Formula & Space group & Case & Theory & Remark & Result \\
\hline
Bi1 Cd1 Ni1 (110) & #216 & - & ML-r2SCAN+rVV10 & - & WF 4.4 eV \\
Ca1 Ge1 O4 Sr1 & #19 & temp. 300 K & ML-DFT-r2SCAN & - & k$_{L}$ (no isotope scattering) 2.4 W/(m K) \\
GaAs$_{0.4375}$P$_{0.375}$Sb$_{0.1875}$–ZnS$_{0.25}$Se$_{0.625}$Te$_{0.125}$ heterointerface on a (110) Ge substrate & - & - & ML-HSE06 + spin-orbit coupling & this method failed a lab check & conduction band step from GaAs$_{0.4375}$P$_{0.375}$Sb$_{0.1875}$ to ZnS$_{0.25}$Se$_{0.625}$Te$_{0.125}$ -0.1 eV \\
Ba2SrYScS6 & C2 & - & ML-r2SCAN and r2SCAN+rVV10 & - & electronic dielectric constant 5.3 \\
Ag(001) on RhSi(110) (FeSi structure) & - & - & ML-r2SCAN+rVV10 & this method failed a lab check & work of separation 2.1 J/m^2 \\
film of sodium (110) on disilicon dinitride oxide (100) & - & - & ML-r2SCAN+rVV10 with HSE06 band edges & this method failed a lab check & electron Schottky barrier 3.0 eV \\
ZrPd$_{3}$ on a 3C-SiC (001) substrate & - & - & ML-r2SCAN with HSE06 band edges & this method failed a lab check & electron Schottky barrier 0.7 eV \\
Pt$_{2}$Sn$_{3}$ on a gallium nitride (0001) substrate & - & - & ML-r2SCAN with HSE06 band edges & this method failed a lab check & electron Schottky barrier 1.0 eV \\